crystal & functional & conduction offset (film less substrate) [eV] \\
\hline
Pm-3m KHgF3(100) on Fd-3m Si(100), fit 2 & ML-r2SCAN+rVV10 with HSE06 band edges & -0.5 \\
tetragonal MgH$_2$ (100) with a tetragonal BiOF (001) overlayer & ML-r2SCAN+rVV10 with HSE06 band edges & -1.9 \\